Rough figures, taken from calculations and perturbed at random

Formula & Space group & System & Theory & Remark & Result \\
\hline
θ-Al2O3 & C2/m & Mg on Al's site next to a vacancy of Al & approximate HSE06 & Mg_Al–v_Al(-4) may not be converged; Mg_Al–v_Al can rearrange into a lower defect; v_Al(-3) may not be converged & pair binding energy (Fermi level in the middle of the gap, energy cost of separating the pair) -1.16 eV \\
beta-gallia & - & silicon-beryllium pair (Si_Ga–Be_Ga) & approximate HSE06 & - & trap level Et − Ev (+/0) 0.52 eV \\
rhombohedral yttrium oxide fluoride & R-3m, rhombohedral & vacancy-mediated beryllium diffusion on the yttrium sublattice, q = -4 & approximate HSE06 & The guest and the vacancy have formal charges of one sign, so they may repel, and be kept together only by the definition; The lowest form's or the saddle's largest moves, in the smaller cell and then in HSE06, add up to over 0.8 Å, so HSE06's value is less sure & barrier to migration along the (0 0 1) plane 2.51 eV \\
h-boron nitride & - & oxygen-magnesium pair (O_N–Mg_B) & approximate HSE06 & - & trap depth Ec − Et (+/0) 5.03 eV \\
beta-Si3N4 & P63/m & Al on Si's site next to C on Si's site & approximate HSE06 & - & pair binding energy (Al_Si[-] + C_Si[-] -> (Al_Si–C_Si)[2-], energy cost of separating the pair) 0.08 eV \\
hafnium dioxide & Pca21, orthorhombic & zirconium-strontium pair (Zr_Hf–Sr_Hf) & approximate HSE06 & - & pair binding energy (neutral defects, energy cost of separating the pair) -0.14 eV \\
wurtzite GaN & P63mc & Fe on Ga's site next to Mg on Ga's site & approximate HSE06 & - & pair binding energy (Fe_Ga[0] + Mg_Ga[-] -> (Fe_Ga–Mg_Ga)[-], energy cost of separating the pair) 0.3 eV \\
c-elemental silicon & - & manganese-gallium pair (Mn_i–Ga_Si) & approximate HSE06 & - & pair binding energy (Ga_Si[-] + Mn_i[2+] -> (Ga_Si–Mn_i)[+], energy cost of separating the pair) 0.65 eV \\
zinc telluride & F-43m, cubic & hydrogen-vacancy pair (H_i–V_Zn) & approximate HSE06 & v_Zn–H_i(-3) is lower with its parts further apart & pair binding energy (V_Zn[2-] + H_i[-] -> (V_Zn–H_i)[3-], energy cost of separating the pair) -0.75 eV \\
monoclinic zirconium oxide & P21/c, monoclinic & calcium-carbon pair (Ca_Zr–C_O) & approximate HSE06 & the host may rearrange around C_O–Ca_Zr(+2) & trap level Et − Ev (4+/2+) 3.81 eV \\
bixbyite In2O3 & Ia-3 & C on O's site next to Si on In's site & approximate HSE06 & C_O–Si_In(+4) has rearranged away from the named sites; C_O–Si_In(+3) has rearranged away from the named sites & trap depth Ec − Et (4+/3+) 0.6 eV \\
zinc-blende indium(III) phosphide & - & vacancy-zinc pair (V_In–Zn_In) & approximate HSE06 & Zn_In–v_In(0) can rearrange into a lower defect; the host may rearrange around Zn_In–v_In(0); Zn_In–v_In can rearrange into a lower defect; v_In(0) can rearrange into a lower defect; the host may rearrange around v_In(0); v_In can rearrange into a lower defect & pair binding energy (Fermi level at the valence band maximum, energy cost of separating the pair) 2.03 eV \\